# Properties predicted by machine learning

With ML-RPBE, we obtain for the (100) facet of orthorhombic barium yttrium oxide (BaY2O4) in Pnma an E_ads(Cl) from RPBE of -0.84 eV.
Calculations on tetragonal Na2Cu3Se3 in P4/nmm with ML-r²SCAN+rVV10 yield a bulk modulus B_0 of 46.9 GPa.
With ML-r2SCAN, we obtain for the (210) facet of cubic MgCd in Pm-3m a surface energy σ of 0.76 J m⁻².
Calculations on orthorhombic CaGe2WO8 in Cmmm with ML-r2SCAN yield a bulk modulus B_0 of 197 GPa.
Calculations on LaInO3/PbSnO3 on La0.5Y0.5ScO3(001) with an ML model of a dielectric-dependent hybrid + spin-orbit coupling (remark: this method failed a lab check) yield a ΔE_v (LaInO3 relative to PbSnO3) of -0.34 eV.
With ML-r2SCAN, we obtain for tetragonal InScSb in P-421m a room-temperature resistivity of 33.2 micro-ohm cm.
Calculations on a NbIr/SiGe (110) Schottky contact with ML-r²SCAN with HSE06 band edges (remark: this method failed a lab check) yield a Schottky barrier height for electrons of 0.68 eV.
With ML-r2SCAN, we obtain for the (10-17) facet of rhombohedral Ta2Ti5 in R-3m a WF of 3.92 eV.
With ML-HSE06, we obtain for monoclinic HfTi3O8 in P21 a predicted VBM–CBM gap of 4.19 eV.
Calculations on SrTiO3 (100) on top of rhombohedral GeTe (11-20) with ML-r²SCAN+rVV10 with HSE06 band edges yield a ΔE_v (SrTiO3 relative to GeTe) of -2.67 eV.
Calculations on monoclinic Sr2AlPbN in P21/m with ML-r2SCAN yield a bulk modulus B_0 of 44.4 GPa.
Calculations on Ge–Sb–Te glass (36 at.% Ge, 24 at.% Sb and 40 at.% Te) with ML-r²SCAN+D3 (remark: a learned potential made the glass) yield a form. energy of 0.05 eV atom⁻¹.
With ML-HSE06, we obtain for orthorhombic MgCaAs2 in Pca21 a predicted VBM–CBM gap of 0.54 eV.
Calculations on hafnium silicon lanthanum oxynitride glass (Hf0.41Si0.39La0.2O1.382N0.345) with ML-r²SCAN with HSE06's shift (remark: a learned potential made the glass; this method failed a lab check) yield a predicted Tauc bandgap E_g of 4.47 eV.
With ML-r2SCAN, we obtain for tetragonal HfTa2Ir9 in P4/mmm a ħω_p of 5.13 eV.
With ML-r²SCAN+U, we obtain for monoclinic Y2CoInO6 in P21/c a m_h of 3.9 m_0.
With ML-r²SCAN with HSE06 band edges, we obtain for a Zn self-interstitial in monoclinic Ba2Al2ZnS7 in Cm (under the most favorable growth conditions for the defect) (remark: further charges may be stable) a defect formation energy with E_F halfway between the VBM and CBM of 1.64 eV.
With ML-r2SCAN, we obtain for Si0.59Al0.31Ti0.1Ox glass (remark: a learned potential made the glass) a static k value of 5.53.
Calculations on the (010) facet of monoclinic Cs4Y3BiTe2S6 in Cc with ML-r2SCAN yield a surface energy σ of 0.37 J m⁻².
Calculations on a Mg-on-Sc substitution in hexagonal yttrium scandate (YScO3) in P63cm with ML-r²SCAN with HSE06 band edges (remark: further charges may be stable) yield a (0/−) charge transition level above the VBM of 1.00 eV.
Calculations on RbBiF4 in Cmcm with ML-r²SCAN+U yield a predicted VBM–CBM gap of 4.28 eV.
With ML-r²SCAN+rVV10, we obtain for B–N glass (78 at.% B and 22 at.% N, density 3.126 g/cm³) (remark: a learned potential made the glass) an energy of formation from the elements of -0.16 eV atom⁻¹.
Calculations on the (1-11) facet of triclinic RaTi6O13 in P-1 (from the bulk band edges) with ML-HSE06 yield a VBM depth below vacuum of 7.99 eV.
Calculations on the (13-3) facet of monoclinic C2H6N3O4PS in Cc (from the bulk band edges) with ML-r2SCAN yield a VBM depth below vacuum of 6.60 eV.